Learned estimates of DFT results for known or invented materials

a-SiO2 with a MgTa overlayer | ML-DFT (r2SCAN) (remark: a learned potential made the glass; this method failed a lab check) | effective work function 3.36 eV
a-ZrO2 with a largely disordered Os overlayer | ML-DFT (r2SCAN) (remark: a learned potential made the glass; this method failed a lab check) | effective work function 4.51 eV
a-HfSiO4 with a crystalline MoAlC2 overlayer | ML-DFT (r2SCAN) (remark: a learned potential made the glass; this method failed a lab check) | effective work function 4.07 eV
a-ZrO2 with a TiMn overlayer | ML-DFT (r2SCAN) (remark: a learned potential made the glass; this method failed a lab check) | effective work function 3.78 eV
a-ZrO2 with a largely disordered NiY overlayer | ML-DFT (r2SCAN) (remark: a learned potential made the glass; this method failed a lab check) | effective work function 3.52 eV
a-ZrO2 with a largely disordered HfRu overlayer, with 4.5 interfacial O atoms per nm² | ML-DFT (r2SCAN) (remark: a learned potential made the glass; this method failed a lab check) | effective work function 3.76 eV
crystalline Ta3Nb on amorphous HfO2 | ML-DFT (r2SCAN) (remark: a learned potential made the glass; this method failed a lab check) | effective work function 3.76 eV
a-HfSiO4 with a Co3Sc overlayer | ML-DFT (r2SCAN) (remark: a learned potential made the glass; this method failed a lab check) | effective work function 3.91 eV